# Machine-learning estimates for materials that may not exist

According to ML-HSE06 on a learned potential's paths, vacancy-mediated Sr self-diffusion in AsCaMnPSr [P-3m1, #164] (ion charge: 2, path: the easiest) has a barrier height for migration of 1.20 eV.

At the ML-r²SCAN level, an amorphous SiO₂/HfO₂ stack with an oxide layer whose cations are 50% cesium and 50% lutetium at a combined areal density of 10.9×10¹⁴ cm⁻² (remark: a learned potential made the glass; this method failed a lab check; the HfO2 is largely crystalline) shows a Vth change of -1.094 V.